Values estimated by a neural network for real and hypothetical materials.

[ML-r2SCAN on a learned potential's paths] strontium magnesium tungsten oxide (Sr2MgWO6) [No. 14], O vacancy migration, ion charge: -2, path: the easiest: migration energy = 1.07 eV